CaZr4N6 in Cmcm; ML-r2SCAN meta-GGA; electron effective mass: 0.76 mₑ
RbSc2Ti2TaO10 in P4mm; ML-r2SCAN meta-GGA; ΔH_f: -3.33 eV atom⁻¹
(11-22)-oriented hexagonal HfN6Ta5 surface in P6_3/mcm, No. 193; ML-DFT (PBEsol); work function Φ: 4.05 eV
orthorhombic ordered HfTiZn2.25Cd0.75 in Imm2, No. 44; ML-r2SCAN meta-GGA; shear modulus μ: 57 GPa